Properties predicted by machine learning for materials that may not exist

Compound, Symmetry, Method, Remark, Result
hexagonal Co21Nd5B4, #191, ML-DFT-r2SCAN, -, bulk modulus 146 GPa
monoclinic CrCoAg2S4, #12, ML-DFT-r2SCAN, -, electron effective mass 0.83 m_e
"SrO–SiO2–Nb2O5 glass (74 mol% SrO, 21.9 mol% SiO2, 4.2 mol% Nb2O5)", -, ML-DFT-r2SCAN, a learned potential made the glass, static dielectric constant 12.5
ZrSc3, Pm-3m, ML-DFT-r2SCAN, -, resistivity at 300 K 77 μΩ cm